Estimated by a model fitted to DFT

estimated r²SCAN+rVV10 run on orthorhombic Ta5B6(010)/orthorhombic Li2PdO2(011) junction (remark: this method failed a lab check: work of separation) finished: work of separation = 1.21 J/m²